Estimated by a model fitted to DFT

[ML-r2SCAN+rVV10] cubic NaCl(110)/cubic RbBr(110): work of separation per unit area = 0.36 J m-2
[ML-r2SCAN+rVV10] tetragonal CoPt(001)/tetragonal CaHCl(001) (remark: this method failed a lab check: work of separation): work of separation per unit area = 0.66 J m-2
[ML-r2SCAN+rVV10] C2/m TaTe2(20-1) on P-3m1 La2O2Se(0001) (remark: this method failed a lab check: work of separation): work of separation per unit area = 0.46 J m-2
[ML-r2SCAN+rVV10] Zn(0001) coating on rock salt-structured BaO(001) (remark: this method failed a lab check: a work of adhesion's change between two substrates): interface separation energy = 0.82 J m-2
[ML-r2SCAN+rVV10] hexagonal LiPd(10-11)/hexagonal Ti(10-11): work of separation per unit area = 3.3 J m-2
[ML-r2SCAN+rVV10] P4/nmm ZrSiS(001) on P6/mmm ThNi2(10-11): work of separation per unit area = 1.71 J m-2
[ML-r2SCAN+rVV10] orthorhombic Y3Ge4(001)/fcc Pt(111): work of separation per unit area = 3.92 J m-2
[ML-r2SCAN+rVV10] Fm-3m ThSe(100) on P63/mmc WB2(10-12): work of separation per unit area = 2.49 J m-2